A machine-learned model estimated all of the following values to approximate the stated functional; they are not calculations or measurements. Some random noise has been added.

What does estimated HSE06 hybrid DFT give for the E_bind (neutral pair from neutral constituents, > 0 is attractive) of Ni on Si's site next to Zn on Si's site in zinc-blende SiGe (F-43m, an ordered alloy)? 0.3 eV.
The estimated r2SCAN meta-GGA impurity-modified work of separation for Ru(0001)/SrO(001) with hydrogen at a dose of 7.6e14 cm^-2 between film and substrate (remark: not checked against measurements) is 0.5 J m-2.
Going by estimated HSE06 hybrid DFT, the incremental binding energy (separate cluster and interstitial minus the combined complex, all neutral) for a vacancy whose nearest neighbours include three Mg in diamond cubic silicon (#227) with interstitial cobalt attached should be 2.3 eV.
With the estimated HSE06 hybrid DFT functional, the binding energy (positive if they attract) (between neutral defects) for a vacancy of Si next to W on Si's site in HfSiO4 (I41/amd) works out to 2.6 eV.
The estimated r2SCAN+rVV10 interfacial work of separation for Ti<sub>5</sub>Si<sub>3</sub>(10-10) coated with W(110), with 10.6 atoms/nm² of manganese at the boundary (remark: this method has passed no lab check, and failed one on pairs that react) is 4.86 J m-2.
